Output of a DFT surrogate for possibly hypothetical materials (not simulated directly):

Ni6Mo2P4Pd in #11 was studied in ML-DFT-r2SCAN, where its electronic DOS g(E_F) equals 0.503 per eV per atom.

Within ML-DFT-r2SCAN, PtTi4N3 in #194 is found to have an electronic DOS g(E_F) of 0.496 per eV per atom.